La2Au3Al4Ge in P-4m2 by ML-DFT (r2SCAN) -> unscreened Drude plasma energy 4.37 eV
FeMg2Pt in P4/mmm by ML-DFT (r2SCAN) -> modulus of elasticity 111 GPa
TiGe2O6 in Pmn21 by ML-DFT (r2SCAN) -> formation energy with SOC -2.31 eV per atom
orthorhombic Ir5RhTi6 in #71 by ML-DFT (r2SCAN) -> Debye temperature (ΘD) 356 K